Compound  Symmetry  Functional  Static dielectric constant κ
monoclinic GeO<sub>5</sub>SnSr  C2/c, No. 15  ML-r2SCANh  11.3
orthorhombic O<sub>5</sub>Sc<sub>2</sub>Ti  Pmmn, No. 59  ML-DFT-r2SCAN  17.4
monoclinic Ca<sub>3</sub>NiO<sub>15</sub>Ta<sub>4</sub>V  P2, No. 3  ML-r2SCAN+U and HSE06  18.2
monoclinic Cl<sub>3</sub>La<sub>4</sub>S<sub>3</sub>Sb  Pm, No. 6  ML-DFT-r2SCAN  17.8
LaBiS3  P21/m  ML-r2SCAN and r2SCAN+rVV10  37.7
LaCr2O6  P21/c  ML-DFT-HSE06  24.3
Na4CeTi8Ga3O24  C2/c  ML-r2SCAN+U, with HSE06's ε∞  24.7
monoclinic BrGeH<sub>2</sub>Si<sub>4</sub>  C2/m, No. 12  ML-r2SCAN and r2SCAN+rVV10  7.9
Li7BiS2  Pnma  ML-r2SCAN and r2SCAN+rVV10  13.0
tetragonal AgAlTe<sub>4</sub>Zn<sub>2</sub>  I-42m, No. 121  ML-r2SCAN and r2SCAN+rVV10  10.1
Ba9Co2GeO12  P21/c  ML-DFT-r2SCAN  21.2
orthorhombic K<sub>5</sub>Mg<sub>4</sub>Nb<sub>5</sub>O<sub>25</sub>Sr<sub>6</sub>  Pbcm, No. 57  ML-r2SCAN and HSE06  24.6